Surrogate-model predictions

{"formula": "bulk 2H-WS2", "case": "C on W's site next to interstitial C", "xc": "ML-HSE06", "energy lowering upon pairing, C_W(-1) + C_i(+1) → C_W–C_i(0) [eV]": 3.98}
{"formula": "rutile GeO2", "case": "Ca on Ge's site next to Sn on Ge's site", "xc": "ML-estimated HSE06", "binding energy at E_F = the valence band's top [eV]": 0.06}
{"formula": "3C-SiC", "case": "substitutional barium on the silicon sublattice next to substitutional selenium on the carbon sublattice", "xc": "surrogate HSE06", "binding energy evaluated at mid-gap [eV]": 1.83}
{"formula": "BN", "sg": "F-43m", "case": "As on B's site next to Si on B's site", "xc": "ML-predicted HSE06", "Fermi-level-dependent binding energy at the conduction band's bottom [eV]": 1.78}
{"formula": "zinc-blende InP", "sg": "F-43m", "case": "W_In-V_In pair", "xc": "ML-predicted HSE06", "stabilization energy of the pair in W_In(+1) + v_In(-2) → W_In–v_In(-1) [eV]": 1.55}
{"formula": "zinc-blende GaAs", "case": "Si on As's site next to interstitial Fe", "xc": "surrogate HSE06", "pair binding energy (Si_As(-1) + Fe_i(+1) → Si_As–Fe_i(0)) [eV]": 0.52}
{"formula": "InGaZnO4", "sg": "P2/m", "case": "single Ca atom replacing Ga and the Na_i defect side by side, an ordered alloy", "xc": "estimated HSE06", "binding energy evaluated at the valence band's top [eV]": 0.04}
{"formula": "wurtzite GaN", "case": "complex of the C_Ga substitutional defect and Na at a site normally held by Ga at nearest-neighbour separation", "xc": "ML-predicted HSE06", "neutral binding energy [eV]": 4.46}
{"formula": "α-quartz SiO2", "case": "complex of Na at a Si site and a Sn_Si substitution", "xc": "ML-predicted HSE06", "binding energy (positive if they attract) (between neutral defects) [eV]": 0.86}
{"formula": "zinc-blende BAs", "case": "silver replacing a boron atom next to magnesium replacing a boron atom", "xc": "surrogate HSE06", "association energy for Ag_B(+1) + Mg_B(-1) → Ag_B–Mg_B(0) [eV]": 0.62}
{"formula": "diamond cubic Si", "sg": "Fd-3m", "case": "In on Si's site next to interstitial vanadium (V, which isn't a vacancy)", "xc": "ML-HSE06", "binding energy (positive if they attract) (In_Si(-1) + vanadium_i(+1) → In_Si–vanadium_i(0)) [eV]": 0.7}
{"formula": "monoclinic HfO2", "sg": "P21/c", "case": "K on Hf's site next to S on O's site", "xc": "surrogate HSE06", "energy lowering upon pairing, K_Hf(-1) + S_O(+4) → K_Hf–S_O(+3) [eV]": 4.55}
{"formula": "zinc-blende CdTe", "case": "nearest-neighbour configuration of Hf substituting for Cd and one Nb atom in place of a host Cd atom", "xc": "ML-estimated HSE06", "pair binding energy at total charge +3 [eV]": -0.4}
{"formula": "rock-salt MgO", "case": "complex of substitutional As on the Mg site and one Li atom in place of a host Mg atom at nearest-neighbour separation", "xc": "estimated HSE06", "neutral complex dissociation energy [eV]": 5.17}
{"formula": "ZrSiO4", "sg": "I41/amd", "case": "Hf on Zr's site next to interstitial H", "xc": "ML-predicted HSE06", "binding energy evaluated at mid-gap [eV]": 0}
{"formula": "α-Al2O3", "case": "Cd at a site normally held by Al and a single As atom replacing O on neighbouring sites", "xc": "ML-HSE06", "binding energy (positive if they attract) (As_O(+4) + Cd_Al(0) → As_O–Cd_Al(+4)) [eV]": 3.11}
{"formula": "germanium", "case": "complex of In substituting for Ge and substitutional Be on the Ge site at nearest-neighbour separation", "xc": "ML-estimated HSE06", "pair binding energy at total charge -2 [eV]": -0.21}
{"formula": "HfZrO4", "sg": "Pc", "case": "Ti on the Hf sublattice and the Ca_Hf substitutional defect side by side, an ordered alloy", "xc": "surrogate HSE06", "binding energy (positive if they attract) (Fermi level at the conduction band's bottom) [eV]": -0.57}
{"formula": "beta-Ga2O3", "sg": "C2/m", "case": "Zr on Ga's site next to interstitial Ni", "xc": "ML-estimated HSE06", "binding energy (positive if they attract) (between neutral defects) [eV]": 0.07}
{"formula": "monoclinic ZrO2", "case": "nearest-neighbour configuration of the Ta_Zr substitutional defect and the I_O substitutional defect", "xc": "surrogate HSE06", "energy released by the reaction I_O(0) + Ta_Zr(0) → I_O–Ta_Zr(0) [eV]": 0.65}
{"formula": "β-silicon nitride", "case": "complex formed by P at the Si position and vanadium at an interstitial site", "xc": "surrogate hybrid DFT (HSE06)", "binding energy (positive if bound) for (P_Si–vanadium_i) (q = +3) formed from P_Si (q = +1) + vanadium_i (q = +2) [eV]": -1.28}
{"formula": "rutile SnO2", "sg": "P42/mnm", "case": "Mg_Sn-Si_Sn pair", "xc": "ML-predicted HSE06", "complex binding energy, Mg_Sn(-1) + Si_Sn(0) → Mg_Sn–Si_Sn(-1) [eV]": 0.71}
{"formula": "rhombohedral LaAlO3", "case": "P_Al-Ti_La pair", "xc": "ML-estimated HSE06", "binding energy (positive if they attract) (P_Al(0) + Ti_La(0) → P_Al–Ti_La(0)) [eV]": 0.56}
{"formula": "zinc-blende GaP", "sg": "F-43m", "case": "Zn substituting for Ga paired with a Li_i interstitial", "xc": "ML-estimated HSE06", "binding energy (positive if they attract) (between neutral defects) [eV]": 2.75}